Machine-learning estimates, not calculations

crystal; symmetry; system; method; migration barrier [eV]
4H-SiC; P63mc; V_C-mediated As_C diffusion, 2- charge state; estimated r²SCAN; 3.29